Estimates, from a fitted model

For each compound: ML-estimated band gap [eV]; ML-estimated formation enthalpy [eV/atom]; ML-estimated volume modulus [GPa]; ML-estimated shear modulus G [GPa]
Br$_{0.03}$Cl$_{0.97}$O$_2$: 3.87 0.01 11 7.3
Lu0.43Er0.57VO4: 3.65 -3.2 140 54
BaP13 (Fm-3c): 1.38 -0.25 24 19
Zr$_{0.952}$CuS$_{0.952}$N$_{0.9}$Br$_{0.1}$: 2.18 -1.3 110 50
Li$_{0.98}$Zn$_{0.05}$Ge$_{1.95}$Ga$_{0.02}$N$_3$: 3.83 -0.51 140 90
Sn$_2$Gd$_3$Li$_3$Se$_8$S$_2$: 1.70 -1.4 41 21
W$_3$Tl$_2$S$_4$Cl$_{18}$: 2.11 -0.8 13 6.9
Ag$_3$NbS$_4$: 2.44 -0.52 26 12
Li$_{0.5}$Zn$_{0.45}$Ga$_{0.5}$Ge$_{1.55}$N$_3$: 3.38 -0.49 150 90
Rb2EuNb5Se11S9: 1.11 -1.0 25 13
Li$_{0.3}$Ni$_{0.7}$O: 1.17 -1.4 140 66
Ag2Cd0.99Zn0.01GeS4: 2.27 -0.44 58 17
Ca$_2$Si$_{0.97}$Ge$_{0.03}$: 1.36 -0.57 40 23
GdLaSb$_2$O$_8$: 4.01 -2.7 130 54
Ba3BVO7: 3.10 -3.0 64 27
TlLaBaS$_3$: 2.67 -1.9 38 21
Sr$_{0.85}$Ba$_{0.15}$Cl$_2$: 7.39 -2.9 34 14
Ba0.2Ca0.8Te: 3.34 -1.9 38 24
Na$_{2.94}$Li$_{0.06}$Sb: 1.12 -0.53 21 13
Al$_2$Zn$_{0.2}$Cd$_{0.8}$Se$_4$: 3.06 -1.0 45 22
Mg$_2$Si$_{0.4}$Zr$_{0.6}$O$_4$: 6.09 -3.3 140 90
V$_2$Ta$_2$FeO$_{11}$: 2.00 -2.6 100 49
MoSe$_{1.94}$O$_{0.06}$ (P6$_3$/mmc): 1.47 -0.8 46 34
AgAl$_3$Tl$_2$Se$_6$: 2.13 -0.79 28 13